Estimated by a model fitted to DFT

| formula | symmetry | system | functional | result |
|---|---|---|---|---|
| monoclinic HfO2 | - | nearest-neighbour configuration of a single P atom replacing O and Cd substituting for Hf | ML-predicted HSE06 | binding energy at E_F = mid-gap 0.99 eV |
| wurtzite ZnO | P63mc | Na_Zn substitution paired with Y replacing a Zn atom | estimated HSE06 | energy lowering upon pairing, Na_Zn(-1) + Y_Zn(+1) → Na_Zn–Y_Zn(0) 0.5 eV |
| baddeleyite (ZrO2) | - | nearest-neighbor pair of a Cu interstitial and a Cl_O substitution | ML-HSE06 | E_B (neutral) 1.08 eV |
| alpha-quartz SiO2 | P3221 | substitutional sodium on the silicon sublattice beside germanium substituting for silicon | surrogate HSE06 | binding energy (Fermi level at the valence band's top) 0.44 eV |
| α-Al2O3 | - | As on Al's site next to N on O's site | ML-HSE06 | neutral-state association energy 2.58 eV |
| ZB GaAs | - | Cl on As's site next to Re on Ga's site | estimated HSE06 | pair binding energy for a Fermi level at the valence band's top -0.33 eV |
| silicon | - | C occupying one Si site immediately neighbouring the Cl_Si substitutional defect | ML-predicted HSE06 | binding energy (Fermi level at mid-gap) 1.19 eV |
| Hf0.5Zr0.5O2 in hafnia's polar orthorhombic form, with Hf and Zr in alternate (001) planes | - | beryllium atom occupying a hafnium site next to a La_Hf substitution | surrogate HSE06 | binding energy with the Fermi level at the conduction band's bottom 0.22 eV |
| hexagonal La2O3 | P-3m1 | first-neighbour pair formed by one Li atom in an interstitial position and the Zr-on-La substitution | surrogate HSE06 | complex binding energy, Zr_La(+1) + Li_i(+1) → Zr_La–Li_i(+2) 0.28 eV |
| wurtzite GaN | - | Hf_Ga-V_N pair | ML-HSE06 | binding energy for E_F pinned at the valence band's top -1.43 eV |
| 3C-SiC | - | Sb at a site normally held by Si paired with substitutional N on the C site at nearest-neighbour distance | ML-estimated HSE06 | defect-pair binding energy for N_C(+1) + Sb_Si(+1) → N_C–Sb_Si(+2) -0.76 eV |
| β-Ga2O3 | - | Ba substituting for Ga adjacent to substitutional Hf on the Ga site | ML-estimated HSE06 | binding energy (positive if they attract) (Ba_Ga(0) + Hf_Ga(+1) → Ba_Ga–Hf_Ga(+1)) 0.25 eV |